amorphous Ti₀.₅₆La₀.₂₃Ta₀.₁₅Zr₀.₀₆O₁.₉₆ by ML-r2SCAN+rVV10 (remark: a learned potential made the glass) -> bond length (mean) 2.128 angstrom
amorphous Se₀.₉₅P₀.₀₅ by ML-r2SCAN+rVV10 (remark: a learned potential made the glass) -> bond length (mean) 2.345 angstrom
amorphous Sb26Si74 by ML-r2SCAN+rVV10 (remark: a learned potential made the glass) -> bond length (mean) 2.514 angstrom
amorphous Ti₀.₅₂Ge₀.₃₉La₀.₀₅Al₀.₀₄O₁.₉₆ by ML-r2SCAN+rVV10 (remark: a learned potential made the glass) -> bond length (mean) 1.918 angstrom
amorphous Si₀.₆Al₀.₂P₀.₁₁Ti₀.₀₉O₁.₉₆ by ML-r2SCAN+rVV10 (remark: a learned potential made the glass) -> bond length (mean) 1.661 angstrom
amorphous W₀.₃₈Ni₀.₃₄P₀.₂₈ by ML-DFT-r2SCAN (remark: a learned potential made the glass) -> bond length (mean) 2.612 angstrom
amorphous S₀.₄Te₀.₃₄Ge₀.₁₈Se₀.₀₈ by ML-r2SCAN+rVV10 (remark: a learned potential made the glass) -> bond length (mean) 2.411 angstrom
amorphous Sr₀.₆₆Al₀.₁₆W₀.₁₂Mg₀.₀₆ by ML-DFT-r2SCAN (remark: a learned potential made the glass) -> bond length (mean) 3.529 angstrom
amorphous aluminum lithium silicon oxynitride (Al₀.₈Li₀.₁₃Si₀.₀₇O₀.₇₇₇N₀.₄₁₉) by ML-r2SCAN+rVV10 (remark: a learned potential made the glass) -> bond length (mean) 1.844 angstrom
amorphous Se₀.₇₅Si₀.₁₃As₀.₁₂ by ML-r2SCAN+rVV10 (remark: a learned potential made the glass) -> bond length (mean) 2.347 angstrom
amorphous Co45Si45Ti10 by ML-DFT-r2SCAN (remark: a learned potential made the glass) -> bond length (mean) 2.538 angstrom
amorphous silicon aluminum lanthanum oxynitride (Si₀.₆Al₀.₂₈La₀.₁₂O₁.₂₂₁N₀.₃₈₆) by ML-r2SCAN+rVV10 (remark: a learned potential made the glass) -> bond length (mean) 1.878 angstrom